Estimated by a model fitted to DFT

I41/amd MoB(001) on P-3m1 MgAl2C2(10-11); ML-estimated r²SCAN+rVV10 (remark: this method failed a lab check: work of separation); work of separation W_sep: 1.5 J m⁻²